Zn₃CoLa₄ (P4/mmm) by ML-DFT (r2SCAN) => elastic stiffness C44 28.0 GPa
(100) VK₂O₂H₃ surface (Pnma) by ML-DFT (r2SCAN) => tensile surface stress τ averaged over in-plane directions 0.14 N/m